Machine-learning estimates:

Calculations on the In0.3125Ga0.6875As0.25Sb0.75/InAs heterojunction, strained to InP (001) with ML-HSE06 + spin-orbit coupling (remark: this method failed a lab check) yield a conduction band offset E_c(second layer) − E_c(first layer) of -0.68 eV.

With ML-r2SCAN+rVV10 with HSE06 band edges, we obtain for an orthorhombic ZrSi(010)/tetragonal Zr3GeO8(001) stack (remark: this method failed a lab check) a barrier height Φ_Bn of 1.42 eV.